Task: estimate the ML-r2SCAN result for orthorhombic Mg₂TeS₄ (Fdd2, #43).
Answer: ε_s 24

Task: estimate the ML-r2SCAN result for Bi₀.₈₆La₀.₁₄ glass (remark: a learned potential made the glass).
Answer: ΔE_f -0.2 eV/atom

Task: estimate the ML-r2SCAN result for the hexagonal CaCo₅(0001) surface (P6/mmm, #191).
Answer: work function φ 3.4 eV

Q: What does ML-r2SCAN+rVV10 give for tetragonal ordered Cd₀.₂₅Zn₀.₇₅S (I4̄2m, #121)?
A: The ΔE_f is -0.9 eV/atom.

Q: What does ML-HSE06+D3 give for tetragonal In₄Ga₃Ag₈BSe₁₆ (I4̄, #82)?
A: The ΔE_f is -0.4 eV/atom.

Task: estimate the ML-r2SCAN+rVV10 result for CsLi2(NH2)3 (Cmcm).
Answer: electron effective mass m* 0.5 m0

Q: What does ML-r2SCAN give for the rhombohedral titanium diphosphide(011̄8) surface (R3m, #160)?
A: The work function φ is 4.6 eV.

Q: What does ML-RPBE give for the orthorhombic YRhGa₂(010) surface (Cmcm, #63)?
A: The ΔE_H (RPBE) is -0.2 eV.

Task: estimate the ML-r2SCAN result for largely disordered Sc3Os on amorphous ZrO2 (remark: a learned potential made the glass; this method failed a lab check).
Answer: Φ_m,eff 3.5 eV

Task: estimate the ML-r2SCAN+rVV10 result for Cu3VSe2S2 (Cmm2).
Answer: mean linear CTE at 300 K 12 ppm/°C

Q: What does ML-PBEsol give for Ti3Cu4Zn (P4/mmm)?
A: The bulk modulus K is 146 GPa.

Q: What does ML-RPBE give for the tetragonal Nb₃Ru₄Al(111) surface (P4/mmm, #123)?
A: The ΔE_C (RPBE) is 1.4 eV.

Task: estimate the ML-r2SCAN+rVV10 with HSE06 band edges result for R-3m RbLuS2(10-14) on Fm-3m Ba2MgWO6(111).
Answer: valence band lineup (RbLuS₂ measured from Ba₂MgWO₆) 1.7 eV

Task: estimate the ML-r2SCAN+rVV10 with HSE06 band edges result for thortveitite-structured Y₂Si₂O₇ (110) with a RuAl (110) overlayer.
Answer: Schottky barrier Φ_n 2.4 eV

Task: estimate the ML-r2SCAN+U+rVV10 result for Sr5Mg4Ta6O24 (I4122).
Answer: estimated energy gap 3.8 eV

Task: estimate the ML-r2SCAN result for amorphous Sn₀.₃₈Zn₀.₂₆In₀.₁₈La₀.₁₈O₁.₅₆ (remark: a learned potential made the glass).
Answer: ε_s 17

Q: What does ML-r2SCAN with HSE06 band edges give for BaSi on 3C-SiC(001) (remark: this method failed a lab check)?
A: The Schottky barrier Φ_n is 0.4 eV.

Q: What does ML-PBEsol with spin–orbit coupling give for ScZr2N3 (Im-3m)?
A: The resistivity ρ at 300 K is 11 μΩ·cm.

Q: What does ML-r2SCAN give for rhombohedral Sc₄Ni₂RhGa (R3̄m, #166)?
A: The plasma frequency is 4.1 eV.

Task: estimate the ML-r2SCAN+rVV10 with HSE06 band edges result for orthorhombic perovskite-structured LaGaO₃ (010) with a Ga (010) overlayer.
Answer: Schottky barrier Φ_n 2.3 eV

Task: estimate the ML-r2SCAN+rVV10, without spin-orbit coupling, averaged at 300 K, over all directions result for monoclinic Na₂CaNpTe₄ (P2/m, #10).
Answer: average hole effective mass 1.1 m0

Q: What does ML-r2SCAN on a learned potential's paths give for Vac_S migration in monoclinic BeGa₄S₇ (C2, #5) (ion charge: -2, path: the easiest)?
A: The migration energy is 1.4 eV.

Task: estimate the ML-r2SCAN+rVV10 result for amorphous Si₀.₄₃P₀.₃₅Li₀.₂₂O₁.₈₄₅ (remark: a learned potential made the glass).
Answer: mass density ρ_m 2.4 g/cc

Task: estimate the ML-r2SCAN+rVV10 with HSE06 band edges result for orthorhombic SrCO₃ (100) with a hexagonal Ru (0001) overlayer (remark: this method failed a lab check).
Answer: Schottky barrier Φ_n 2.8 eV

Task: estimate the ML-r2SCAN+rVV10 result for α-CaF₂ (111) deposited on cubic HfN (100) (remark: this method failed a lab check).
Answer: interface separation energy 1.0 J m⁻²

Task: estimate the ML-HSE06 with spin–orbit coupling result for the In₀.₉₃₇₅Ga₀.₀₆₂₅As₀.₅P₀.₄₃₇₅Sb₀.₀₆₂₅/AlSb interface, pseudomorphic on In₀.₆₈₇₅Al₀.₃₁₂₅As(001) (remark: this method failed a lab check).
Answer: valence band lineup (In₀.₉₃₇₅Ga₀.₀₆₂₅As₀.₅P₀.₄₃₇₅Sb₀.₀₆₂₅ measured from AlSb) -0.4 eV

Q: What does ML-r2SCAN give for monoclinic zinc metasilicate (P2₁/m, #11)?
A: The ε_s is 7.

Q: What does ML-r2SCAN+rVV10 give for orthorhombic strontium monoselenide (Cmcm, #63) (remark: without LO-TO splitting)?
A: The top zone-centre optical mode is 152 cm⁻¹.

Task: estimate the ML-r2SCAN result for the (110) surface of Ag4ZnGa (Pmm2).
Answer: surface formation energy 0.9 J m⁻²

Task: estimate the ML-r2SCAN with HSE06 band edges result for ZrW₂ on top of Si (111) (remark: this method failed a lab check).
Answer: Schottky barrier Φ_n 0.3 eV

Q: What does ML-r2SCAN give for rhombohedral Mg₃NiSi₂O₈ (R3̄m, #166)?
A: The bulk modulus K is 193 GPa.

Task: estimate the ML-r2SCAN+rVV10 result for amorphous silicon aluminum barium oxynitride (Al/(Si+Al+Ba) = 0.25, Ba/(Si+Al+Ba) = 0.13, N/(N+O) = 0.36) (remark: a learned potential made the glass).
Answer: ΔE_f -2.4 eV/atom